Estimated by a model fitted to DFT

Crystal & System & Functional & Remark & Thermodynamic -5/-6 level above the valence band [eV] \\
\hline
monoclinic HfO2 & beryllium on the hafnium site paired with the hafnium vacancy & ML-estimated HSE06 & shallow levels aren't counted & 2.85 \\